According to ML-DFT (r2SCAN), IrVO4 (#30) has a shear modulus of 97 GPa.
At the ML-DFT-PBEsol level, CaInAg37Bi2Sb (#129) shows a shear modulus of 26.3 GPa.